Machine-learning estimates, not calculations

Crystal; Functional; Remark; Work of separation [J/m²]
Ca3SnO (110) (Pm-3m) on AlGaN2 (010) (Pmc2_1) [wurtzite (10-10)]; surrogate r2SCAN+rVV10; -; 1.52
P-3m1 Ta2C(0001) on P2/c InTaO4(010); surrogate r2SCAN+rVV10; this method failed a lab check: work of separation; 2.89
AlGaN2 (100) (Pmc2_1) [wurtzite (11-20)] on CdP2 (100) (Pna2_1); surrogate r2SCAN+rVV10; -; 1.03
Mo2B (001) (I4/mcm) on Y2BiO2 (001) (I4/mmm); surrogate r2SCAN+rVV10; -; 3.3
WTe2 (001) (Pmn2_1) on Th2N2Te (101) (I4/mmm); surrogate r2SCAN+rVV10; this method failed a lab check: work of separation; 0.56
I4/mmm MoSi2(001) on Fm-3m KBr(110); surrogate r2SCAN+rVV10; this method failed a lab check: work of separation; 0.42
Pm-3n Nb3Au(110) on Fm-3m Th(111); surrogate r2SCAN+rVV10; -; 3.3
Nb3Te (111) (Pm-3n) on LiTl (111) (Pm-3m); surrogate r2SCAN+rVV10; -; 2.07
VTc (110) (Pm-3m) on HfSi2 (010) (Cmcm); surrogate r2SCAN+rVV10; -; 4.83
ScAl3 (100) (Pm-3m) on NiAl (110) (Pm-3m); surrogate r2SCAN+rVV10; -; 2.84
TiSe2 (0001) (P-3m1) on PdCoO2 (01-12) (R-3m); surrogate r2SCAN+rVV10; -; 0.73
TiRe (110) (Pm-3m) on Ir3Si4 (100) (Pnma); surrogate r2SCAN+rVV10; -; 4.34
Sr2Ta2O7 (010) (Cmcm) on InN (11-20) (P6_3mc); surrogate r2SCAN+rVV10; -; 0.77
PdGa (100) (P2_13) on NiSi (001) (Pnma); surrogate r2SCAN+rVV10; -; 2.81
PtSb (10-10) (P6_3/mmc) on SrHfO3 (010) (Pnma); surrogate r2SCAN+rVV10; this method failed a lab check: work of separation; 0.6
P63/mmc Co(10-10) on Fd-3m LaPt2(111); surrogate r2SCAN+rVV10; -; 3.13
V3Ge (100) (Pm-3n) on TiSe (10-10) (P6_3/mmc); surrogate r2SCAN+rVV10; -; 2.45
ScB2 (10-11) (P6/mmm) on TiAlN2 (001) (P4/mmm) [rock salt (100)]; surrogate r2SCAN+rVV10; -; 2.62
NiAl (110)–wurtzite-type ZnO (10−10) interface; surrogate r2SCAN+rVV10; this method failed a lab check: a work of adhesion's change between two substrates; 1.68
W (110) (Im-3m) on PmPo (100) (Fm-3m); surrogate r2SCAN+rVV10; -; 2.33
P4/mmm CuAu(110) on I4/m Hf5Te4(110); surrogate r2SCAN+rVV10; -; 1.64
Fm-3m Ca(110) on Cmcm Sr3Sn2O7(100); surrogate r2SCAN+rVV10; this method failed a lab check: work of separation; 1.06
Ta2GaC (0001) (P6_3/mmc) on NbRh3 (100) (Pm-3m); surrogate r2SCAN+rVV10; -; 6.11
YbHg (111) (Pm-3m) on Pt (111) (Fm-3m); surrogate r2SCAN+rVV10; -; 3.43
CuPd (110)–orthorhombic perovskite-type CaZrO3 (001) interface; surrogate r2SCAN+rVV10; this method failed a lab check: a work of adhesion's change between two substrates; 1.24
P-3m1 Ba5Ta4O15(0001) on Fm-3m Na2O(111); surrogate r2SCAN+rVV10; -; 0.84
AgInTe2 (110) (I-42d) on SrO (100) (Fm-3m); surrogate r2SCAN+rVV10; -; 0.39
NbAu2 (11-20) (P6/mmm) on Ba2MgWO6 (110) (Fm-3m); surrogate r2SCAN+rVV10; this method failed a lab check: work of separation; 2.21
Rh (110) (Fm-3m) on CsH (100) (Fm-3m); surrogate r2SCAN+rVV10; this method failed a lab check: work of separation; 1.56
Si3N4 (10-10) (P31c) on BiAlO3 (11-20) (R3c); surrogate r2SCAN+rVV10; -; 4.43
Tc (0001) (P6_3/mmc) on Er (10-10) (P6_3/mmc); surrogate r2SCAN+rVV10; -; 3.71
KO (111) (Cmce) on GaF3 (0001) (R-3c); surrogate r2SCAN+rVV10; -; 0.92